Estimates, from a fitted model

compound | ML-estimated Debye temperature [K]
TaFe<sub>2</sub>Sn intermetallic 346
LaNd<sub>4</sub>Cu<sub>3</sub>O<sub>12</sub> (lanthanum neodymium copper oxide) 412
Co0.27Ni0.81Ge 387
Al<sub>2</sub>GeO<sub>5</sub> 723
BiMgS 191
LaAlCo<sub>2</sub>B<sub>2</sub> (lanthanum aluminum cobalt boride) 492
LuCdTc<sub>4</sub> intermetallic (F-43m, cubic) 262
Ni0.57Zn0.43 385
DyMn<sub>2</sub>Si<sub>2</sub> (dysprosium manganese silicide) 447
SrAl<sub>0.81</sub>Ga<sub>0.19</sub>Ge (strontium aluminum gallium germanide) 275
Sc<sub>3</sub>Al intermetallic 389
FeP<sub>2</sub>RhSr 322
Sr<sub>2</sub>Ga<sub>17</sub> intermetallic 279
GePd<sub>2</sub>Sc 264
Pd<sub>2</sub>VAl intermetallic 260
CuVTe<sub>2</sub> (copper vanadium telluride) 197